Neural-network predictions for materials that may not exist (not calculations)

We ran ML-r2SCAN+rVV10 with HSE06 band edges on the In (101)/Ga4GeO8 (001) contact (remark: this method failed a lab check) and found that its n-type barrier height is 0.46 eV. When Ga10GeO19PtSr (P4/nmm) is calculated with ML-r2SCAN and HSE06, the ε_∞ is 3.63.